| Crystal | Symmetry | Theory | Remark | top zone-centre optical mode [cm^-1] |
|---|---|---|---|---|
| LaWO4 | P21/c | ML-r2SCAN+U | without LO-TO splitting | 815 |
| triclinic Rb₂AgSbS₄ | No. 2 | ML-r2SCAN+rVV10 | without LO-TO splitting | 388 |
| monoclinic Nb₁₂MoO₃₃ | No. 5 | ML-r2SCAN | without LO-TO splitting | 994 |
| monoclinic Sr₂(PO₄)I | No. 14 | ML-r2SCAN | without LO-TO splitting | 1127 |
| monoclinic LiTi₄N₅ | No. 12 | ML-r2SCAN | without LO-TO splitting | 669 |
| triclinic Cu(Zr₂H₅)₂(SO₄)₂ | No. 2 | ML-r2SCAN+U+rVV10 | without LO-TO splitting | 3583 |
| monoclinic K₃In₂I₅ | No. 12 | ML-r2SCAN+rVV10 | without LO-TO splitting | 125 |
| monoclinic Sr₂VScO₅ | No. 11 | ML-r2SCAN+U | without LO-TO splitting | 727 |